Estimates, from a fitted model

BaTi0.99Nb0.01O3's ML-estimated work function is 3.38 eV.
# ML-estimated highest Raman-active frequency of AgCeSn2: 170 cm⁻¹
RT ML-estimated shear modulus G of Li0.11Ni0.89O: 86 GPa
Summary
TaSiOs
ML-estimated θ_D: 278 kelvin